According to ML-HSEsol, Bi2MgO9PbSi2 in No. 158 has an estimated energy gap of 4.12 eV. According to ML-HSE06, Ba3WO6 in C2/m has an estimated energy gap of 4.13 eV. According to ML-HSE06, CuO24P6V3 in No. 90 has an estimated energy gap of 1.90 eV. According to ML-GW (G₀W₀@HSE06), Ba2SrTiGaN4 in P1 has an estimated energy gap of 1.64 eV. At the ML-HSE06 level, CCa3N2O6Y7 in No. 160 shows an estimated energy gap of 0.00 eV. At the ML-HSE06 level, Y3SnN2 in P63/mmc shows an estimated energy gap of 0.00 eV. According to an ML model of an optimally tuned hybrid with spin-orbit coupling, AgGa2NaO4 in No. 164 has an estimated energy gap of 3.36 eV. At the ML-HSE06 level, B4La2O15Tm4 in No. 83 (remark: 4f levels left out) shows an estimated energy gap of 6.05 eV. At the ML-HSE06 level, AgAu3La in No. 11 shows an estimated energy gap of 0.00 eV. At the ML-DD-r²SCANH with spin-orbit coupling level, Mg5Se4Te in No. 139 shows an estimated energy gap of 2.42 eV. According to ML-G0W0 with spin-orbit coupling, F3In2O3Sc in No. 14 has an estimated energy gap of 4.61 eV. At the ML-HSE06 level, AsFrKRb in No. 216 shows an estimated energy gap of 0.99 eV. According to ML-HSE06, F6VY in No. 1 has an estimated energy gap of 3.59 eV. At the ML-HSE06 level, C10H12BrClO3 in P21 shows an estimated energy gap of 4.85 eV. According to ML-HSE06, IrSe4 in No. 14 has an estimated energy gap of 0.00 eV. At the ML-DD-r²SCANH with spin-orbit coupling level, Rb3Nb2S11 in P21/c shows an estimated energy gap of 3.09 eV. At the ML-GW (G₀W₀@HSE06) level, BaPtI4 in I4/mcm shows an estimated energy gap of 3.01 eV. At the ML-HSEsol level, Mg7Ni8Se8Te8Zn in No. 1 shows an estimated energy gap of 1.16 eV. At the ML-HSE06 level, Mn2ScSe3 in Pm shows an estimated energy gap of 1.55 eV. According to ML-HSE06, As2NaRbSn2 in No. 156 has an estimated energy gap of 0.75 eV. At the ML-HSE06 level, Ca3Cr2O14Sb3 in No. 160 shows an estimated energy gap of 0.83 eV. According to ML-HSE06+D3, Hf3N2O3 in No. 63 has an estimated energy gap of 4.69 eV. At the ML-HSE06 level, CsP4Sb4Sn16Te7 in No. 5 shows an estimated energy gap of 0.00 eV. At the ML-HSE06 level, AgHf2TeO8 in Cmmm shows an estimated energy gap of 1.96 eV. According to ML-HSE06, Au3Ca2MnSb4 in No. 115 has an estimated energy gap of 0.00 eV. According to ML-HSEsol, Ag3CdO4Sb in No. 1 has an estimated energy gap of 1.35 eV. According to ML-HSE06, CsCd3TaO6 in R-3c has an estimated energy gap of 3.44 eV. At the ML-GW (G₀W₀@HSE06) level, DyPd4W in No. 55 (remark: 4f levels left out) shows an estimated energy gap of 0.15 eV. At the ML-HSE06 level, Am7Er16O32Os2U7 in No. 160 (remark: 4f levels left out) shows an estimated energy gap of 0.25 eV. According to ML-HSE06, cubic K2O12S3Zn2 has an estimated energy gap of 6.67 eV. According to ML-HSE06, Ag2CdGeS4 in No. 121 has an estimated energy gap of 1.64 eV. According to ML-HSE06, MgAl5V4Fe4 in Fm-3m has an estimated energy gap of 0.00 eV.